# Approximate values from a learned model for possibly hypothetical materials

Task: estimate the ML-r2SCAN+rVV10 result for Sr3InAsP2 in Cmce.
Answer: cohesive energy 3.8 eV/atom

Q: What does ML-DFT (r2SCAN) give for Ba2GaO3(O2) in Pmmn?
A: The cohesive energy is 4.8 eV/atom.

Q: What does ML-r2SCAN+rVV10 give for Sr2BiInTe5 in Cmc21?
A: The cohesive energy is 3.5 eV/atom.

Task: estimate the ML-r2SCAN+rVV10 result for LiMgZnAlS4 in P3m1.
Answer: cohesive energy 4.0 eV/atom

Task: estimate the ML-r2SCAN+rVV10 result for LaGeCl in P4/nmm.
Answer: cohesive energy 5.1 eV/atom

Q: What does ML-DFT (r2SCAN) give for SrPa2O6 in P-31m?
A: The cohesive energy is 7.1 eV/atom.

Task: estimate the ML-DFT (r2SCAN) result for Sc8MgC5 in C2/m.
Answer: cohesive energy 5.7 eV/atom

Task: estimate the ML-DFT (r2SCAN) result for NaBiRuO5 in P1.
Answer: cohesive energy 4.2 eV/atom